Estimates from a network trained on simulations for real and hypothetical materials (not simulated directly).

We ran ML-r2SCAN+rVV10 with HSE06 band edges on Cmc21 BaZnF4(010) on P42/n Ag4SiO4(111) and found that its valence-band offset (film minus the substrate) is -3.11 eV.